Estimated by a model fitted to DFT

[ML-r2SCAN+rVV10] ZrPtGe(100) [Pnma] on top of BaO(100) [Fm-3m] (remark: this method failed a lab check: work of separation): ideal work of separation (W_sep) = 2.12 J m⁻²
[ML-r2SCAN+rVV10] PdGa(110) [P213] on top of Ti2C(110) [Fd-3m]: ideal work of separation (W_sep) = 3.92 J m⁻²
[ML-r2SCAN+rVV10] YSi(010) [Cmcm] on top of Ni(111) [Fm-3m]: ideal work of separation (W_sep) = 2.85 J m⁻²
[ML-r2SCAN+rVV10] Be(0001) on TiO2(110) (rutile structure) (remark: this method failed a lab check: a work of adhesion's change between two substrates): separation work = 1.71 J m⁻²